Estimates, from a fitted model

For each compound: ML-estimated low-frequency dielectric constant; ML-estimated band gap [electron volts]
scandium trihydride (ScH3) | 18.7 2.38
TbMg4Ta2VO13 | 14.4 3.51
rhombohedral indium(III) chloride (InCl3) (R-3) | 6.3 4.98
Cr4Sb2S15 | 13.5 1.17
Ba3(TaO4)2 | 15.4 5.17
SrZr0.46C0.54O3 | 19.5 5.28
Dy2Hf2Se7O28 | 9.3 4.66
Sr4Ta4PbS15 | 41.0 1.55
BaSm4N2O12 | 14.6 3.92
Bi0.44Y0.56VO4 | 23.0 2.64
Fm-3m CsCl0.2F0.8 | 7.4 8.55
BaGdTa2O7 | 41.1 4.00
NaAlS2 | 8.2 4.34
Mn3Bi6BPO16 | 28.6 2.66
Sr5Ta2Nb2Se15 | 30.8 0.90
GaSbTe2S | 29.8 0.97